Estimates, from a fitted model

# ML-estimated thermal conductivity [W/(m K)]; ML-estimated volume per atom V₀ [Å³/atom]; ML-estimated ΔH_f [eV/atom]
Ce₀.₃Pr₀.₇OSbSe₂ is 0.8 23.4 -1.74
Sc₀.₅Yb₁.₅Si₂O₇ is 3.9 12.26 -3.50
Hf₂Sm₂O₇ is 2.0 13.51 -3.84
YbCd2As2 is 2.6 23.9 -0.66
Hf3CoSb2S10 is 1.2 22.1 -1.12
HoN₃O₇ is 2.0 12.80 -1.04
GdI₄Ru₁₂ is 10 18.71 -0.13
IrAs2O7 is 9 12.20 -1.20